Estimated by a model fitted to DFT

| Formula | Space group | Case | Method | Remark | Result |
|---|---|---|---|---|---|
| Si2N2O | - | 0 state of Te atom at an interstitial site, orthorhombic | estimated HSE06 | - | hopping barrier for long-range diffusion 0.73 eV |
| monoclinic HfO2 | P21/c | 1NN complex of As substituting for Hf with an interstitial N atom | ML-HSE06 | - | equilibrium binding energy at the conduction band's bottom -1.03 eV |
| wurtzite AlN | - | 1NN complex of a single Mg atom replacing Al with a single N interstitial | ML-estimated HSE06 | - | binding energy (positive if they attract) (Mg_Al(0) + N_i(+1) → Mg_Al–N_i(+1)) 1.46 eV |
| zinc-blende GaAs | F-43m | nearest-neighbour pair of an empty Ga lattice site and Lu on the Ga sublattice | surrogate HSE06 | shallow levels aren't counted | -1/-2 level, VBM-referenced 0.53 eV |
| theta-Al2O3 | - | one H atom in an interstitial position next to a single Si atom replacing O | ML-HSE06 | - | pair binding energy (Si_O(+4) + H_i(+1) → Si_O–H_i(+5)) -1.34 eV |
| hexagonal GaN | - | Be interstitial beside Y in place of one Ga atom | estimated HSE06 | - | neutral complex dissociation energy 0.37 eV |
| zinc-blende SiGe | F-43m | substitutional S on the Si site immediately neighbouring the B-on-Ge substitution, an ordered alloy | ML-estimated HSE06 | - | fixed-charge binding energy (q = -1) 0.19 eV |
| cuprite Cu2O | - | Mg substituting for Cu adjacent to F at a site normally held by O | ML-HSE06 | - | complex binding energy for total charge 0 1.2 eV |
| rutile SnO2 | - | Lu_Sn-V_O complex | ML-predicted HSE06 | - | binding energy for E_F pinned at mid-gap 1.18 eV |
| 4H-SiC | - | nearest-neighbor pair of a P_Si substitution and beryllium in place of one carbon atom | ML-predicted HSE06 | - | binding energy (positive if they attract) (Fermi level at the valence band's top) 0.82 eV |
| cubic ZnTe | - | first-neighbour pair formed by one Si atom in place of a host Zn atom and a single Mg atom replacing Zn | ML-predicted HSE06 | shallow levels aren't counted | distance of the 0/-2 level below the conduction band 0.05 eV |
| cubic Y2O3 | Ia-3 | Nb_Y-N_i complex | ML-predicted HSE06 | - | binding energy (positive if they attract) (Nb_Y(+1) + N_i(-2) → Nb_Y–N_i(-1)) 1.97 eV |
| bixbyite Sc2O3 | - | nearest-neighbor pair of titanium on the scandium site and a B_Sc substitution | surrogate HSE06 | - | complex binding energy, B_Sc(-2) + Ti_Sc(-1) → B_Sc–Ti_Sc(-3) 0.2 eV |
| hexagonal La2O3 | - | C at an O site next to interstitial O | ML-HSE06 | - | charge-neutral pair binding energy 3.71 eV |
| cubic InP | F-43m | vanadium interstitial defect next to Ge at the In position | ML-hybrid DFT (HSE06) | - | E_bind (neutral pair from neutral constituents, isolated defects minus complex) 0.38 eV |
| β-Si3N4 | - | Mg on Si's site next to Sn on Si's site | surrogate HSE06 | - | defect-pair binding energy for Mg_Si(-2) + Sn_Si(0) → Mg_Si–Sn_Si(-2) -0.11 eV |
| Ge | - | Mg_Ge-V_Ge pair carrying total charge +2, diamond-cubic | ML-r2SCAN | - | long-range migration barrier 1.11 eV |
| zinc-blende GaP | F-43m | Mo on Ga's site next to N on P's site | surrogate HSE06 | shallow levels aren't counted | 0/-1 ionization level above the VBM 1.63 eV |
| cubic BN | - | Ge on the B sublattice and the Sb_B substitutional defect side by side | ML-HSE06 | - | equilibrium binding energy at mid-gap -1.68 eV |
| 2H-WSe2 | - | P_Se substitution next to Ti replacing a W atom | estimated HSE06 | - | defect-pair binding energy for P_Se(0) + Ti_W(0) → P_Se–Ti_W(0) 0.2 eV |
| InGaZnO4 | P2/m | substitutional Zn on the Ga site directly beside the O interstitial, an ordered alloy | estimated HSE06 | - | charge-conserving binding energy for Zn_Ga(-1) + O_i(0) → Zn_Ga–O_i(-1) 0.07 eV |
| silicon | - | complex of Ag substituting for Si and a N atom occupying a Si site | ML-predicted HSE06 | - | fixed-charge binding energy for Ag_Si(0) + N_Si(+1) → Ag_Si–N_Si(+1) 1.61 eV |
| zinc-blende CdTe | - | B on Cd's site next to a vacancy of Te | surrogate HSE06 | - | binding energy (Fermi level at the conduction band's bottom) 0.05 eV |
| α-quartz SiO2 | - | P on the O site paired with a O vacancy in the -1 charge state | ML-r2SCAN | - | migration barrier 4.53 eV |